According to ML-r²SCAN+rVV10, LiLa2ZnN (P4/mmm) has an absorption of a small sphere in water (400 to 700 nm) of 26 μm²/μm³.
At the ML-r2SCAN level, Ba5SnPd2Au (P3m1) shows an absorption of a small sphere in water (400 to 700 nm) of 28 μm²/μm³.
At the ML-r2SCAN level, Mg3Zr2GePt9Au3 (Cm) shows an absorption of a small sphere in water (400 to 700 nm) of 13 μm²/μm³.
According to ML-r2SCAN, Cu2RuGa3 (P63/mmc) has an absorption of a small sphere in water (400 to 700 nm) of 16 μm²/μm³.
At the ML-r2SCAN level, Zr6Al18Te6Se11 (Fmmm) shows an absorption of a small sphere in water (400 to 700 nm) of 12 μm²/μm³.
According to ML-r2SCAN, TiMoC2 (R-3m) has an absorption of a small sphere in water (400 to 700 nm) of 13 μm²/μm³.
At the ML-r2SCAN level, Mg5PdNi (P4/mmm) shows an absorption of a small sphere in water (400 to 700 nm) of 19 μm²/μm³.
According to ML-r2SCAN, Y3Ag9O2 (Immm) has an absorption of a small sphere in water (400 to 700 nm) of 33 μm²/μm³.
At the ML-r2SCAN level, Sc5SiAl4 (P4/mmm) shows an absorption of a small sphere in water (400 to 700 nm) of 14 μm²/μm³.
According to ML-r2SCAN, CuZn7 (Fm-3m) has an absorption of a small sphere in water (400 to 700 nm) of 7.2 μm²/μm³.
At the ML-r2SCAN level, Y6O5In (Immm) shows an absorption of a small sphere in water (400 to 700 nm) of 33 μm²/μm³.
According to ML-r2SCAN, La2Mg5Ti3Pt23Au4Se (P-4m2) has an absorption of a small sphere in water (400 to 700 nm) of 12 μm²/μm³.
At the ML-r2SCAN level, YMnNi (P-62m) shows an absorption of a small sphere in water (400 to 700 nm) of 16 μm²/μm³.
According to ML-r2SCAN, La2FeZnIr (P4/mmm) has an absorption of a small sphere in water (400 to 700 nm) of 17 μm²/μm³.
According to ML-r2SCAN, V3Co16Pd12W (Immm) has an absorption of a small sphere in water (400 to 700 nm) of 11 μm²/μm³.
At the ML-r2SCAN level, Mg3IrZn2 (P2/m) shows an absorption of a small sphere in water (400 to 700 nm) of 14 μm²/μm³.